Estimates, from a fitted model

# ML-estimated fundamental band gap [eV]; ML-estimated Debye temperature [K]
Br6 Ho1 Na1 Rb2 is 5.29, 148
Nd10 O1 S14 is 2.68, 287
NiI1.8Br0.2 is 1.97, 141
CsSn0.68Ge0.32I3 is 1.30, 118
Ge2 Mg1 Na4 S6 is 3.14, 294
BaCaAl2Si2N6 is 4.40, 629
orthorhombic Cu2Mn0.6Co0.4GeS4 (#31) is 1.89, 311
SnAu2O3F2 is 1.77, 237
B6 H4 Pb1 S2 is 3.02, 236
Ga1 Ge2 Na1 Se6 is 2.44, 197
K2 S10 Tb2 Zr3 is 1.85, 245
PbSbO2Br0.9Cl0.1 is 2.66, 190
cubic Nd2Zr1.8Ce0.2O7 (#227) is 4.37, 497
Br2 La2 O11 S1 is 5.39, 296
RbTa2CoS2O13 is 2.90, 342
Sr2V0.92Mg0.08N3 is 1.93, 384